ML-DFT (r2SCAN) gives Zr2Co2Sn (R3m) an average sound velocity of 3.2 km s⁻¹.

ML-DFT (r2SCAN) predicts that PdAuPb4 (P4/nbm) has an average sound velocity of 1.18 km s⁻¹.

ML-r2SCAN+rVV10 predicts that La4SiTeSe2 (P2/m) has an average sound velocity of 2.7 km s⁻¹.

ML-DFT (r2SCAN) gives Mo2W7 (P-3m1) an average sound velocity of 3.3 km s⁻¹.

ML-r2SCAN+rVV10 predicts that Rb21Al3Cr4Se23 (Pc) has an average sound velocity of 1.7 km s⁻¹.

ML-DFT (r2SCAN) predicts that Ga7Fe4HgRh4 (Pmmm) has an average sound velocity of 2.5 km s⁻¹.

ML-DFT (r2SCAN) predicts that Sr4Pt3Ga (Pmm2) has an average sound velocity of 1.9 km s⁻¹.

ML-DFT (r2SCAN) predicts that Rh3AuAg4 (R-3m) has an average sound velocity of 2.2 km s⁻¹.

ML-DFT (r2SCAN) predicts that Ti4NbAu3 (P4/mmm) has an average sound velocity of 2.2 km s⁻¹.

ML-DFT (r2SCAN) predicts that Sr2Ag3Mg4Al (Fm-3m) has an average sound velocity of 2.1 km s⁻¹.

ML-DFT (r2SCAN) predicts that Hf6ScZn2Cu3 (Amm2) has an average sound velocity of 2.3 km s⁻¹.

ML-DFT (r2SCAN) gives Cr2Mn21C6 (Fm-3m) an average sound velocity of 4.1 km s⁻¹.